Predictions of a model fitted to DFT for known or invented materials (not calculations)

crystal & space group & system & theory & four phonon percent of heat carrying phonons scattering \\
\hline
UCuO₄ & P2₁/c & for T = 300 K & ML-r2SCAN & 6.5 \\
TaFeNi₂O₆ & R3 & for T = 300 K & ML-r2SCAN+U & 3.93 \\
Mg₂Ca₂GeSi & P4mm & for T = 300 K & ML-r2SCAN & 7.4 \\
K2LiInP2 & Ibam & at 300 K & ML-r2SCAN+rVV10 & 8.2 \\
Ni2(SeO3)F2 & Pnma & at 300 K & ML-r2SCAN+U & 4.93 \\
Cs2AgMnF6 & I4/mmm & at 300 K & ML-r2SCAN+U & 19.8 \\
InRbTe₂ & I4/mcm & for T = 300 K & ML-r2SCAN+rVV10 & 12.0 \\
Y3NS3 & Pca21 & at 300 K & ML-r2SCAN & 7.9 \\
ZrTaO₄ & P-1 & for T = 300 K & ML-r2SCAN & 3.32 \\
MgSr₂Te₂ & Cmc2₁ & for T = 300 K & ML-r2SCAN+rVV10 & 8.9 \\
LaInO₄ & P2/c & for T = 300 K & ML-r2SCAN & 5.39 \\
Sc₂C₃N₆ & R-3c & for T = 300 K & ML-r2SCAN & 37.3 \\
ZrOF₃ & Cm & for T = 300 K & ML-r2SCAN+U+rVV10 & 15.3 \\
Sr₄O₃S & R-3m & for T = 300 K & ML-r2SCAN+rVV10 & 7.4 \\
HgPaF7 & P21/m & at 300 K & ML-r2SCAN & 23.0 \\
SnCd₂BeNa₂Se₆ & Amm2 & for T = 300 K & ML-r2SCAN+rVV10 & 21.1 \\
Tb₄Na₅Ge₄O₁₆F & I-4 & for T = 300 K & ML-r2SCAN & 15.9 \\
NaHF₂ & Pnnm & for T = 300 K & ML-r2SCAN & 31.3 \\
C₁₆H₁₈N₂O₉ & P1 & for T = 300 K & ML-r2SCAN & 24.9 \\
FeF₄ & C2/c & for T = 300 K & ML-r2SCAN+U+rVV10 & 19.5 \\
LiBa₇Sb₂N₃ & P-43m & for T = 300 K & ML-r2SCAN+rVV10 & 13.6 \\
AuCsS₃ & C2/c & for T = 300 K & ML-r2SCAN+rVV10 & 17.9 \\
Ge₂BAs & I-42d & for T = 300 K & ML-r2SCAN & 5.09 \\
Hg3SrCa2Te6 & P-1 & at 300 K & ML-r2SCAN+rVV10 & 19.0 \\
RuSrY₂O₇ & Imma & for T = 300 K & ML-r2SCAN+U & 15.4 \\
W2SiO6 & Cm & at 300 K & ML-r2SCAN & 2.34 \\
CuS₃I & Pmna & for T = 300 K & ML-r2SCAN+rVV10 & 15.3 \\
GaSr₂AsSe₅ & Cmc2₁ & for T = 300 K & ML-r2SCAN+rVV10 & 11.0 \\
Al₂ZnSe₄ & P-1 & for T = 300 K & ML-r2SCAN+rVV10 & 7.8 \\
Bi₁₂VSc₃O₂₅ & P-1 & for T = 300 K & ML-r2SCAN & 16.5 \\
YBiO4 & P21/c & at 300 K & ML-r2SCAN & 9.9 \\
U2Ga4Cu2As3O3 & Pmm2 & at 300 K & ML-r2SCAN & 12.8 \\